Compound	Symmetry	System	Method	Result
BaCuS2O8	P-1	for T = 300 K	ML-r2SCAN	thermal diffusivity of the lattice 0.68 mm²/s
ZnNi7As2	Pnma	-	ML-r2SCAN	Young's modulus E 157 GPa
TaZnF7	P21/m	-	ML-r2SCAN	stiffness coefficient c44 22.3 GPa
In2SbSe4	P4/nnc	-	ML-r²SCAN+rVV10 shifted to the HSE06 gap	direct absorption edge (α = 1 μm⁻¹) 2.34 eV
Al4Ni2SrCa	Amm2	-	ML-r2SCAN	absorption cross section per unit volume of a small sphere in water from 700 to 1350 nm 7.47 μm²/μm³
Ga3Pt2Sr3	Cmcm	-	ML-r2SCAN	−ε_1/ε_2 at 633 nm 0.37
Hf3Ge	Cmcm	-	ML-r2SCAN	volumetric mass density 12.5 g cm⁻³
Sc9Ta5Nb2N16	C2/m	-	ML-r2SCAN	volumetric mass density 8.18 g cm⁻³
SbAsSe4	P21/c	-	ML-r²SCAN+rVV10 shifted to the HSE06 gap	Δn (long-wavelength limit) 0.42
MnF3	P321	at 300 K	ML-r2SCAN	% of heat-carrying phonon scattering from 4ph processes 10.2
ReSeS	P-1	for T = 300 K	ML-r2SCAN	% of heat-carrying phonon scattering from 4ph processes 2.36
Sn5Na4O12	P-3	-	ML-r²SCAN+rVV10	volumetric mass density 5.23 g cm⁻³